Predictions of a model fitted to DFT (not first-principles results)

[ML-r2SCAN] triclinic MgSO2 (space group #2), Mg_S + S_Mg antisite pair, charge: 0: energy to exchange two nearby atoms = 3.29 eV
[ML-r2SCAN] tetragonal BiCu3S4 (space group #121), Bi_Cu + Cu_Bi antisite pair, charge: 0: energy to exchange two nearby atoms = 0.86 eV